Surrogate-model predictions

Crystal; Theory; Work of separation W_sep [J m-2]
P6_3/mmc Tm (0001) deposited on P6/mmm YSi2 (11-20); surrogate r2SCAN+rVV10; 2.57